* trigonal Ti3Se2S4 in P3m1: ML-r2SCAN+rVV10 resistivity times mean free path 119 ×10⁻¹⁶ Ω m²
* amorphous Al44Y35Sr21 oxynitride with 50% N: ML-r2SCAN+rVV10 (remark: a learned potential made the glass) mean bond length 2.232 Å
* orthorhombic Nb20Bi4Te6As15 in Cmcm: ML-r²SCAN reflectance (dip in reflectance) 44.2 %
* trigonal ordered NaGa0.5Al0.5O2 (11-20) surface in P-3m1, from the bulk band edges: ML-HSE06 electron affinity 0.61 eV
* hexagonal Mg5CoCd3 in P6_3/mcm: ML-r²SCAN spin polarisation at Fermi level -7 %
* monoclinic NaCaIn3Fe2F14 in P2/m: ML-r2SCAN+U+rVV10 shifted to the HSE06 gap refractive index at 589 nm 1.63
* Sc2Pd4SnGe in P4/mmm: ML-r²SCAN reflectance (650 nm) 54.1 %
* tetragonal MnRu3Ge4 in P4/mmm: ML-r²SCAN magnetisation 0.195 T
* monoclinic La5Ag2Sb5 in C2/m: ML-r²SCAN unscreened plasma energy of free electrons 1.35 eV
* tetragonal Ni2CoGa in I4/mmm: ML-r²SCAN cohesive energy with spin-orbit coupling 4.35 eV/atom
* trigonal Sc5Zr4Ag in P3m1: ML-r²SCAN cohesive energy 4.60 eV/atom
* rhombohedral MgSb2Te4 in R-3m: ML-r2SCAN+rVV10 isochoric specific heat at 298 K 0.218 J/(g K)
* Ba13La3U6Ru3O36 in Cmmm: ML-r²SCAN resistivity times mean free path 276 ×10⁻¹⁶ Ω m²
* NdCoO3 in Pnma, (010) surface: ML-r2SCAN+U (remark: 4f levels left out) estimated gap at face 0.92 eV
* triclinic La3InCrS7 in P1: ML-r²SCAN vibrational free energy (298 K) -21 meV/atom
* tetragonal Ta2Co3Zn in P4/mmm: ML-r²SCAN highest plasma frequency 3.79 eV
* orthorhombic CaMgInGa in Pmmm: ML-r²SCAN mean sound speed 2.85 km/s
* orthorhombic Cu2IrO6 in Pnnm: ML-r²SCAN lead of parallel spins over the best other order -9 meV per magnetic atom
* rhombohedral strontium nitride bromide (Sr2NBr) in R-3m: ML-r²SCAN vibrational free energy (298 K) -27 meV/atom
* Ga2AsP(100) [zincblende (110)]/BaSrTi2O6(110) [perovskite (100)] interface: ML-r2SCAN+rVV10 shortest distance across 1.98 Å
* orthorhombic AlHTe in Pnma: ML-r2SCAN+rVV10 electron density of states mass 0.96 m_e
* MgIrAg in F222: ML-r²SCAN cohesive energy 4.00 eV/atom
* tetragonal NpNi2Ge2 in I4/mmm: ML-r²SCAN elastic constant (C11) 202 GPa
* LiVSF4 in I-4: ML-r²SCAN isochoric specific heat at 298 K 0.868 J/(g K)
* Fr2BaP2O7 in C2/c: ML-r²SCAN gap slope with pressure 127 meV/GPa
* CuF4S3Br in Cmce: ML-r2SCAN+rVV10 shifted to the HSE06 gap estimated onset above band gap 0.108 eV
* orthorhombic KZnBTeO6 in Fdd2: ML-r²SCAN magnetic moment 0.000 μB/atom
* CaPt3As in I4mm: ML-r²SCAN states at Fermi level with spin-orbit coupling 0.582 per eV per atom
* orthorhombic LaPd5Bi2 in Immm: ML-r²SCAN resistivity times mean free path along worst axis 26.2 ×10⁻¹⁶ Ω m²
* tetragonal K6SeI4 in P4/mnc: ML-r2SCAN+rVV10 vibrational free energy (200 K) -29.4 meV/atom
* KCl(001) with an In(101) overlayer: ML-r2SCAN+rVV10 (remark: this method failed a lab check) work of adhesion (at most twice the metal's surface energy) 0.253 J/m²
* monoclinic FeTiF5 in P2_1/c: ML-r2SCAN+U shifted to the HSE06 gap efficiency of an ideal solar cell 0.5 μm thick by direct absorption 3.0 %